These notes report only estimates from a machine-learned model of what the named methods would give, not calculations or measurements. Some random noise has been added.

The association energy (neutral defects, energy released on pairing) obtained with ML-predicted hybrid DFT (HSE06) for the Zn_{i}-Cr_{Ge} associate in α-Ge is 1.8 eV.
Entry for the (Li_i + Mn_Ge) complex in diamond-cubic germanium (Fd-3m): ML-predicted hybrid DFT (HSE06) association energy for neutral pair from neutral constituents (positive = bound) = 1.2 eV.
The entry for the interface between Cu(111) and Al2O3(11-20) (corundum type) containing an amount of H equivalent to 0.74 ML (remark: this method failed a lab check: a work of adhesion's change between two substrates) records the ML-predicted r²SCAN+rVV10 relaxed separation work (lower of the values for leaving the impurity on the film or on the substrate) as 0.83 J/m2.
The value we adopt for the ML-predicted DFT (r2SCAN) energy of segregation (dopant at the optimal interface site minus dopant in the semiconductor) of interstitial Ni at the junction of Lu (hcp) and Si(111) (remark: an idealized interface) is -2.0 eV.
The ML-predicted DFT (r2SCAN) functional places the relaxed work of separation (impurity left on the energetically preferred surface) for Au(001) on rutile-structured OsO2(110) with 11.2 atoms/nm² of O where the two meet (remark: not checked against measurements) at about 0.21 J/m2.
